Approximate values from a learned model for known or invented materials (not simulated directly):

[ML-r²SCAN] strontium chromium platinum sulfide (SrCrPtS6) (space group P21, no. 4): valence-band hole effective mass = 2.55 mₑ
[ML-r2SCAN+rVV10] C12H9Cs3As2N2O12 (space group P-1, no. 2): valence-band hole effective mass = 22.8 mₑ